These calculated values have been blurred a little, so none is exact

c-Si, Bi in place of one Si atom paired with Ga at a Si site by approximate HSE06 -> neutral binding energy 1.24 eV
β-Ga2O3, Be-on-Ga substitution next to substitutional N on the O site by approximate HSE06 (remark: Be_Ga–N_O(+1) is lower with its parts further apart) -> pair binding energy at total charge +1 1.27 eV
wurtzite ZnO, nearest-neighbor pair of a V_Zn vacancy and Li on the Zn site by approximate HSE06 -> -1/-2 ionization level above the VBM 1.29 eV
monoclinic ZrO2, Nb on Zr's site next to Sr on Zr's site by approximate HSE06 (remark: the host may rearrange around Nb_Zr–Sr_Zr(+1)) -> energy of the +1/-1 transition above the valence band top 1.05 eV
bixbyite Y2O3, Al substituting for Y paired with an extra O atom between lattice sites at nearest-neighbour distance by approximate HSE06 -> binding energy for Al_Y(0) + O_i(0) → Al_Y–O_i(0) 1.1 eV
wurtzite GaN, Be_Ga substitutional defect in the first coordination shell of In at a site normally held by Ga by approximate HSE06 -> transition level above valence band (0/-1) 0.73 eV
HfZrO4 [Pc], diffusing He interstitials [0], ordered ferroelectric by approximate r2SCAN -> activation energy for migration (within the (0 1 0) plane) 1.03 eV
zircon, ZrSiO4, substitutional Y on the Zr sublattice by approximate HSE06 -> thermodynamic charge transition level (0/-1) from the valence band -0.32 eV
C [Fd-3m], Mg on C's site next to interstitial H by approximate HSE06 -> 0/-1 ionization level above the VBM 2.07 eV
hafnon, HfSiO4, nearest-neighbour pair of one B atom in place of a host Si atom and Si at a site normally held by Hf by approximate HSE06 (remark: the host may rearrange around B_Si–Si_Hf(+2)) -> transition level above valence band (+2/0) 0.71 eV
Al2O3 [R-3c], Fe in interstitial configuration in the +2 charge state, corundum by approximate r2SCAN (remark: At the highest saddle the closed shell isn't the lowest electronic state; If the spin changes on the way, to 4 unpaired electrons, the barrier in r2SCAN could be as low as 3.06 eV; If the spin changes on the way, to 4 unpaired electrons, the barrier in HSE06 could be as low as 2.54 eV; If the spin changes on the way, to 2 unpaired electrons, the barrier in r2SCAN in the smaller cell could be as low as 3.61 eV) -> migration enthalpy (along [0 0 1]) 4.55 eV
rock-salt MgO, Na occupying one Mg site and B on the Mg sublattice on neighbouring sites by approximate HSE06 -> transition level above valence band (+1/0) 0.29 eV
4H-SiC, complex of a Sc_Si substitution and a vacant Si site by approximate HSE06 (remark: Sc_Si–v_Si(-1) can rearrange into a lower defect; Sc_Si–v_Si(-2) can rearrange into a lower defect; Sc_Si–v_Si can rearrange into a lower defect) -> transition level above valence band (-1/-2) 2.09 eV
alpha-quartz SiO2 [P3221], nearest-neighbour pair of the Al_Si substitutional defect and Al occupying one Si site by approximate HSE06 -> binding energy (positive if they attract) (Al_Si(0) + Al_Si(+1) → Al_Si–Al_Si(+1)) 0.1 eV
HfO2 [Pca21], complex of a Ta atom occupying a Hf site and Y at a Hf site by approximate HSE06 -> thermodynamic 0/-1 level above the valence band 4.88 eV
CaF2 [Fm-3m], nearest-neighbour pair of a single O atom replacing F and a vacant F site by approximate HSE06 -> complex binding energy, O_F(-1) + v_F(-1) → O_F–v_F(-2) -0.46 eV
La2O3, B_La bound to a nearest-neighbour La vacancy in the -3 charge state, hexagonal by approximate r2SCAN -> energy barrier for diffusion (excluding formation) (within the (0 0 1) plane) 1.31 eV
bixbyite In2O3, Al on In's site next to Zr on In's site by approximate HSE06 -> binding energy (positive if they attract) (Fermi level at the host's own trapped hole's level) -0.65 eV
SiGe, ordered as zinc blende (the real alloy is random), Hf(i) [0], unpaired electrons: 2 by approximate r2SCAN (remark: If the spin changes on the way, to 0 unpaired electrons, the barrier in HSE06 could be as low as 1.75 eV) -> migration energy (in all three dimensions) 1.78 eV
zinc-blende BN, Mg_B-S_N complex by approximate HSE06 -> binding energy (positive if they attract) (between neutral defects) 5.41 eV
rutile GeO2, Sb_Ge-Si_Ge complex by approximate HSE06 -> defect-pair binding energy for Sb_Ge(+1) + Si_Ge(0) → Sb_Ge–Si_Ge(+1) 0.34 eV
anatase TiO2, Y at a site normally held by Ti in the first coordination shell of the N_O substitutional defect by approximate HSE06 -> binding energy for N_O(-1) + Y_Ti(-1) → N_O–Y_Ti(-2) -0.58 eV
TaN [P-6m2], F_N–V_N complex, WC-type by approximate r2SCAN -> long-range migration barrier (within the (0 0 1) plane) 3.47 eV
2H-AlN, nearest-neighbor pair of substitutional calcium on the aluminum sublattice and calcium in place of one aluminum atom by approximate HSE06 -> binding energy in the neutral charge state -0.02 eV